ClNbTe (#12), (100) surface plane / ML-r2SCAN+D4 / ionisation energy 5.0 eV